* MgBe2Pt8Au2 [C2/m]: ML-r2SCAN meta-GGA width of the photon-energy range with hyperbolic dispersion 0.00 eV